TiNb$_{2}$HgW$_{2}$(10$\bar{1}$0) surface (P$\bar{3}$1m) by ML-r²SCAN → work function φ 3.96 eV